Task: estimate the ML-r2SCAN result for AgYbP₂O₇ (P2₁/c).
Answer: conduction-band density-of-states effective mass 19.5 m0

Q: What does ML-r2SCAN+rVV10 give for Ca₁₆H₂₄CdN₈O₈ (P1̄)?
A: The conduction-band density-of-states effective mass is 0.80 m0.

Task: estimate the ML-r2SCAN+rVV10 result for C₂₁SBr₃O₂F₂₁ (Pna2₁).
Answer: conduction-band density-of-states effective mass 6.7 m0

Task: estimate the ML-r2SCAN+rVV10 result for Pu2H2Br3Cl (P3m1).
Answer: conduction-band density-of-states effective mass 15.1 m0

Q: What does ML-r2SCAN give for strontium aluminate (R3̄m)?
A: The conduction-band density-of-states effective mass is 0.48 m0.

Task: estimate the ML-r2SCAN+rVV10 result for C₇H₃ClS₄Zn (Pna2₁).
Answer: conduction-band density-of-states effective mass 6.4 m0

Q: What does ML-r2SCAN+U give for Sr₃CuOs₂O₉ (P3̄m1)?
A: The conduction-band density-of-states effective mass is 5.4 m0.

Q: What does ML-r2SCAN+rVV10 give for Ba₅TeS₄ (Immm)?
A: The conduction-band density-of-states effective mass is 0.89 m0.

Q: What does ML-r2SCAN+rVV10 give for CsInThF₆ (P3̄1c)?
A: The conduction-band density-of-states effective mass is 1.44 m0.

Q: What does ML-r2SCAN+U give for V2CrTi3(AsO4)6 (R3)?
A: The conduction-band density-of-states effective mass is 12.4 m0.

Q: What does ML-r2SCAN+rVV10 give for CsCoUS₃ (Cmcm)?
A: The conduction-band density-of-states effective mass is 4.0 m0.

Q: What does ML-r2SCAN+U give for CdGe₂W₂O₉ (P1)?
A: The conduction-band density-of-states effective mass is 4.1 m0.

Task: estimate the ML-r2SCAN+rVV10 result for RhSbO₃ (P3̄1c).
Answer: conduction-band density-of-states effective mass 3.5 m0

Task: estimate the ML-r2SCAN+rVV10 result for C₂₂H₂₆Cl₂N₂O₂ (P1̄).
Answer: conduction-band density-of-states effective mass 6.0 m0

Q: What does ML-r2SCAN+U give for CuHfO₂ (P6₃/mmc)?
A: The conduction-band density-of-states effective mass is 1.76 m0.

Task: estimate the ML-r2SCAN+rVV10 result for TlAsO₃ (P6₃22).
Answer: conduction-band density-of-states effective mass 1.67 m0

Q: What does ML-r2SCAN+U give for KCr(PO₄)(OH) (P6₃/mmc)?
A: The conduction-band density-of-states effective mass is 6.4 m0.

Q: What does ML-r2SCAN give for RbNi₂S₃ (P3̄m1)?
A: The conduction-band density-of-states effective mass is 1.55 m0.

Q: What does ML-r2SCAN+rVV10 give for Rb₂Ag₂TeS (Amm2)?
A: The conduction-band density-of-states effective mass is 0.42 m0.

Q: What does ML-r2SCAN+rVV10 give for ZnHgBr4 (R-3m)?
A: The conduction-band density-of-states effective mass is 0.35 m0.

Q: What does ML-r2SCAN give for KNaTl2H2F12 (P-1)?
A: The conduction-band density-of-states effective mass is 1.27 m0.

Q: What does ML-r2SCAN+rVV10 give for GdNaSe2 (P-3)?
A: The conduction-band density-of-states effective mass is 3.1 m0.

Task: estimate the ML-r2SCAN+rVV10 result for C₁₀H₁₃FSb₄O₃ (P1̄).
Answer: conduction-band density-of-states effective mass 3.3 m0

Q: What does ML-r2SCAN+rVV10 give for AgZn₂PaBr₆ (P3̄m1)?
A: The conduction-band density-of-states effective mass is 4.3 m0.